Machine-learning estimates, not calculations

ScPt (111)/Ir (111) by surrogate r²SCAN+rVV10 → work of interfacial separation 3.9 J m-2
Co2FeAl (111)/GaP (111)A by surrogate r²SCAN+rVV10 (remark: this method failed a lab check: work of separation) → work of interfacial separation 3.2 J m-2
WB2 (0001)/cubic TaN (100) by surrogate r²SCAN+rVV10 → work of interfacial separation 4 J m-2
Zr (0001)/Y5Ge3 (10-10) by surrogate r²SCAN+rVV10 → work of interfacial separation 2.9 J m-2
BaSiN2 (010)/SrN2O6 (110) by surrogate r²SCAN+rVV10 → work of interfacial separation 0.5 J m-2
Fm-3m Au(111) on Fd-3m LiGa(111) by surrogate r²SCAN+rVV10 → work of interfacial separation 1.7 J m-2
Ag (111)/AlB2-type YSi2 (10-11) by surrogate r²SCAN+rVV10 → work of interfacial separation 1.7 J m-2
Pb(001) on TiO2(101) (rutile structure) by surrogate r²SCAN+rVV10 (remark: this method failed a lab check: a work of adhesion's change between two substrates) → work of separation (WoS) 0.5 J m-2